Estimates, from a fitted model

Columns: ML-estimated total thermal conductivity [W/(m K)]; ML-estimated formation enthalpy [eV per atom]; ML-estimated Debye temperature [kelvin]; ML-estimated highest zone-centre phonon frequency [wavenumbers]; ML-estimated bulk modulus [gigapascals]
KSb0.25Bi0.75S2 | 0.67 -0.79 203 284 31.3
Bi1 F8 Na5 [I-4m2, #119] | 1.28 -2.7 328 433 40.7
Ba1 Ga2 Se6 Si1 | 0.65 -1.1 220 447 39.5
CdGa2GeSe6 | 1.10 -0.64 219 307 39.7
Si2H18C6Se [C2/c, #15] | 2.60 -0.19 263 3266 9.0
Zn0.37S0.55Ga0.45As0.63 | 3.33 -0.60 301 361 59
Ca12 Eu3 In2 Te18 | 1.01 -1.7 196 198 37.5
YbSn2As2 | 11.0 -0.59 218 202 57